# Learned estimates of DFT results for possibly hypothetical materials

triclinic C$_{12}$H$_{24}$Cl$_{2}$F$_{4}$NiO$_{18}$Sr$_{2}$ (P-1, triclinic)
functional: ML-r2SCAN+U+rVV10
energy of the next same-spin conduction band above the lowest conduction band: 0.1 eV

cubic Rb$_{2}$LiFeCl$_{6}$ (Fm-3m, cubic)
functional: ML-r2SCAN+U+rVV10
energy of the next same-spin conduction band above the lowest conduction band: 0.1 eV

monoclinic CsMnCoI$_{4}$Cl$_{2}$ (C2/c, monoclinic)
functional: ML-r2SCAN+U+rVV10
energy of the next same-spin conduction band above the lowest conduction band: 0.0 eV

monoclinic Cu$_{2}$SbO$_{3}$(PO$_{4}$) (Cm, monoclinic)
functional: ML-r²SCAN
energy of the next same-spin conduction band above the lowest conduction band: 0.0 eV

orthorhombic Na$_{3}$CaEu$_{2}$BiSb$_{2}$ (Amm2, orthorhombic)
functional: ML-r2SCAN+rVV10
energy of the next same-spin conduction band above the lowest conduction band: 0.2 eV

monoclinic NiCo(TeO$_{3}$)$_{2}$ (C2, monoclinic)
functional: ML-r2SCAN+U
energy of the next same-spin conduction band above the lowest conduction band: 0.1 eV

SrLaMnTaO6 (Pc)
functional: ML-r2SCAN+U
energy of the next same-spin conduction band above the lowest conduction band: 0.0 eV

orthorhombic RbLiPuS$_{3}$ (Cmcm, orthorhombic)
functional: ML-r2SCAN+rVV10
energy of the next same-spin conduction band above the lowest conduction band: 0.0 eV